Neural-network predictions for real and hypothetical materials.

crystal & space group & theory & E_f [eV/atom] \\
\hline
BaSrV2CuNiF18 & P312 & ML-DFT-r2SCAN & -3.08 \\
Al7 Ga9 O24 & Pm, #6 & ML-DFT-r2SCAN & -2.61 \\
Au4 Ba6 Ge3 P3 Pd24 & Pmmm, #47 & ML-DFT-r2SCAN & -0.63 \\
Ac2 Te6 Tl3 Y1 & C2/m, #12 & ML-r2SCAN+rVV10 & -1.30 \\
B4 Mg2 Mo1 O11 & R3m, #160 & ML-r2SCAN+U & -2.54 \\
RbTaW6S14 & P-6 & ML-r2SCAN+rVV10 & -1.01 \\
F9 Na4 O3 V3 & C2/c, #15 & ML-r2SCAN+U & -2.95 \\
B4 H1 Li2 Mg1 & R-3m, #166 & ML-DFT-r2SCAN & -0.20 \\
LiTi2Cr3I15 & Pca21 & ML-r2SCAN+U & -0.84 \\
Zn2Ir2Al3 & C2/m & ML-DFT-r2SCAN & -0.61 \\
Mn5 Np2 Se13 & F-43m, #216 & ML-DFT-r2SCAN & -0.93 \\
phosphorus tribromide & Pnma, #62 & ML-r2SCAN+rVV10 & -0.40 \\
Ni1 Sr8 Zn2 & C2/m, #12 & ML-DFT-r2SCAN & 0.00 \\
Bi2 Cu2 In1 O4 Te2 & I4/mmm, #139 & ML-r2SCAN+rVV10 & -0.97 \\
B1 Ge1 Sc3 & P4/mbm, #127 & ML-DFT-r2SCAN & -0.65 \\
Al1 Os1 Rh2 & Fm-3m, #225 & ML-DFT-r2SCAN & -0.32 \\
HfZn9Si2Ag2Pd & Pmma & ML-DFT-r2SCAN & -0.15 \\
Mg3 O5 Zn2 & P3m1, #156 & ML-DFT-r2SCAN & -2.38 \\
As5 O9 Rb3 & P31m, #157 & ML-DFT-r2SCAN & -1.54 \\
Ag1 Pt1 Rh2 & P4/mmm, #123 & ML-DFT-r2SCAN & 0.06 \\
Ga23SbB8N32 & P1 & ML-DFT-HSE06 & -0.48 \\
Na6AmO6 & R-3 & ML-DFT-HSE06 & -1.71 \\
AcGaTeO6 & P-31c & ML-DFT-r2SCAN & -2.25 \\
Sr7ZrSi6O21 & R-3 & ML-DFT-r2SCAN & -3.30 \\